Machine-learning estimates, not calculations

We ran ML-estimated r2SCAN+rVV10 on PrH2(111) (Fm-3m) on top of ZnSe(110) (F-43m) (remark: this method failed a lab check: work of separation) and found that its work of separation per unit area is 0.99 J/m^2.

When Ba2ZnAs2(010) (Ibam) on top of GaAs(110) (F-43m) is calculated with ML-estimated r2SCAN+rVV10, the work of separation per unit area is 0.59 J/m^2.

We ran ML-estimated r2SCAN+rVV10 on LuIr2(111) (Fd-3m) on top of Ti2GaN(0001) (P63/mmc) and found that its work of separation per unit area is 5.88 J/m^2.

When MgPd(110) (Pm-3m) on top of AgLaOS(001) (P4/nmm) is calculated with ML-estimated r2SCAN+rVV10 (remark: this method failed a lab check: work of separation), the work of separation per unit area is 1.64 J/m^2.

When CoAl(100) (Pm-3m) on top of Nd(0001) (P63/mmc) is calculated with ML-estimated r2SCAN+rVV10, the work of separation per unit area is 4.06 J/m^2.

When Nb2Se3(10-1) (P21/m) on top of MnGa(001) (P4/mmm) is calculated with ML-estimated r2SCAN+rVV10, the work of separation per unit area is 1.75 J/m^2.

When ZrO2(100) (P42/nmc) on top of TlCl(100) (Pm-3m) is calculated with ML-estimated r2SCAN+rVV10, the work of separation per unit area is 0.34 J/m^2.

When Cmcm V2B3(010) on P63/mmc Tm(0001) is calculated with ML-estimated r2SCAN+rVV10, the work of separation per unit area is 3.64 J/m^2.

When MgSe(100) (Fm-3m) on top of ZnSe(110) (F-43m) is calculated with ML-estimated r2SCAN+rVV10, the work of separation per unit area is 0.58 J/m^2.

When Li(110) (Im-3m) on top of Ge(110) (Fd-3m) is calculated with ML-estimated r2SCAN+rVV10 (remark: this method failed a lab check: work of separation), the work of separation per unit area is 2.18 J/m^2.

We ran ML-estimated r2SCAN+rVV10 on Cu3Au(100) (Pm-3m) on top of CaPtO3(110) (Cmcm) (remark: this method failed a lab check: work of separation) and found that its work of separation per unit area is 2.8 J/m^2.

We ran ML-estimated r2SCAN+rVV10 on Fe(110) (Im-3m) on top of AuSn4(010) (Ccce) and found that its work of separation per unit area is 2.78 J/m^2.

We ran ML-estimated r2SCAN+rVV10 on RbHoO2(0001) (R-3m) on top of PbZrO3(011) (Pbam) and found that its work of separation per unit area is 0.59 J/m^2.

We ran ML-estimated r2SCAN+rVV10 on P-6m2 TaN(10-10) on F-43m CuBr(100) (remark: this method failed a lab check: work of separation) and found that its work of separation per unit area is 0.67 J/m^2.

When Au(111) in contact with C-terminated ζ-Fe2N-structured W2C(110) is calculated with ML-estimated r2SCAN+rVV10 (remark: this method has passed no lab check, and failed one on pairs that react), the interface separation energy is 2.29 J/m^2.

When P63/mmc PtSn(10-10) on P63/mmc Tm(0001) is calculated with ML-estimated r2SCAN+rVV10, the work of separation per unit area is 3.22 J/m^2.